Machine-learning estimates, not calculations

2H-WS$_{2}$ (space group P6$_{3}$/mmc, No. 194), nearest-neighbor C$_\text{S}$–Co$_\text{i}$ pair | ML-estimated HSE06 (remark: shallow levels aren't counted) | charge-state transition level (−/0) under the CBM 0.73 eV
GeO2 (space group P3121), Co migration by the interstitial mechanism, α-quartz, charge +1 | ML-predicted HSE06 | migration barrier 0.26 eV
h-BN (space group P6$_{3}$/mmc, No. 194), nearest-neighbor Sc$_\text{B}$–O$_\text{i}$ pair | ML-estimated HSE06 (remark: shallow levels aren't counted) | charge-state transition level (0/+) referenced to the VBM 0.58 eV
CaF2 (space group Fm-3m), Ga migration by the interstitial mechanism, fluorite-type, charge +3 | ML-HSE06 | migration barrier 1.81 eV